Please note that all values here are machine-learned estimates of the indicated method's results, not actual calculations or measurements. Some random noise has been added.

Applied to B at an interstitial site where V3Pt (relaxed from COD 1538794) meets Ge(111) (remark: an idealized interface), ML-predicted r2SCAN gives the interface segregation energy (lowest-energy interface site minus semiconductor bulk site) as about -3.1 eV.
In ML-predicted r2SCAN, the bulk-to-interface segregation energy associated with a single Ge atom replacing Si where Zr5Pb3 meets Si(100) (remark: an idealized interface) is -0.54 eV.
The entry for an interface between VSi2 and SiGe(100) containing Zn on a host lattice site (remark: an idealized interface) records the ML-predicted r2SCAN segregation energy (negative when the best interface site is more stable than a site inside the semiconductor) as -0.8 eV.
[ML-predicted r2SCAN] The minimum segregation energy (interface minus semiconductor interior, at the most favourable site) for an interstitial Mn atom where YCu5 meets Si(100) (remark: an idealized interface) is -1.8 eV.
The table lists the ML-predicted r2SCAN minimum segregation energy (interface minus semiconductor interior, at the most favourable site) for an interstitial Li atom at the plane of contact between Ti5Ge3 and Ge(100) (remark: an idealized interface) as -0.74 eV.
For the minimum segregation energy (interface minus semiconductor interior, at the most favourable site) of the Lu3Si5/Ge(110) heterointerface hosting the Fe interstitial (remark: an idealized interface), ML-predicted r2SCAN yields -3.8 eV.
With the ML-predicted r2SCAN functional, the dopant segregation energy (best interface site relative to the semiconductor interior, negative if the interface is preferred) for Al at an interstitial site placed at the TaSi2-on-Ge(111) interface (remark: an idealized interface) works out to -2.5 eV.
Density functional theory with ML-predicted r2SCAN puts the minimum segregation energy (interface minus semiconductor interior, at the most favourable site) for B occupying one Si site at the plane of contact between Rh2Sb and Si(100) (remark: an idealized interface) at -1.0 eV.
Result for one As atom in place of a host Si atom where HfGa3 meets Si(110) (remark: an idealized interface), ML-predicted r2SCAN level, dopant segregation energy: -0.62 eV.
Note that the ML-predicted r2SCAN segregation energy (best interface site versus semiconductor bulk, negative values favour pile-up) for Zn occupying one Si site at the boundary between Si(100) and a film of PtSn2 (remark: an idealized interface) is -2.3 eV.
Using ML-predicted r2SCAN, we find that the interface segregation energy (referenced to the dopant inside the semiconductor, negative if the best interface site attracts it) for the NiGe/Si(100) interface with an extra S atom between lattice sites (remark: an idealized interface) is -3.89 eV.
ML-predicted r2SCAN predicts the interfacial segregation energy (energy at the preferred interface site, taking the semiconductor interior as zero) for a substitutional As atom at the boundary between Si(100) and a film of Pd5B2 (remark: an idealized interface) to be -1.5 eV.
When the Ni interstitial at the boundary between Si3Ge(001) and a film of Al0.5Ca0.5O0.91N0.23 (remark: an idealized interface; a learned potential made the glass) is treated with ML-predicted r2SCAN, the best-site segregation energy is 0.2 eV.
Using ML-predicted r2SCAN, we find that the interfacial dopant segregation energy for a single Mg atom replacing Si at the Pt/Si(111) interface (remark: an idealized interface) is about -5.4 eV.
With ML-predicted r2SCAN, the interfacial dopant segregation energy for the In_Si substitutional defect at the plane of contact between Zr5Ge3 and Si(100) (remark: an idealized interface) is -2.7 eV.
Result for an interstitial Cu atom at the interface that SiGe(110) forms with ZrSi2 (remark: an idealized interface), ML-predicted r2SCAN level, best-site segregation energy: -1.9 eV.
Applied to Se occupying one Si site at the plane of contact between Zn (hcp) and Si(110) (remark: an idealized interface), ML-predicted r2SCAN gives the segregation energy per dopant atom as -2.3 eV.
Based on ML-predicted r2SCAN, the best-site segregation energy (interface minus semiconductor interior) for a single Nb interstitial at the interface between YPt2 (relaxed from COD 2310882) and Si(100) (remark: an idealized interface) is estimated at about -1.0 eV.
